Predictions of a model fitted to DFT for real and hypothetical materials (not first-principles results)

Formula, Space group, Theory, Result
monoclinic GaLa₂Ca₃Li₆As₇, #15, ML-DFT (r2SCAN), hole mass (along c) 0.36 m_e
Y5Zn2Ga6Rh4, P-4m2, ML-DFT (r2SCAN), reflectance (650 nm) 54.8 %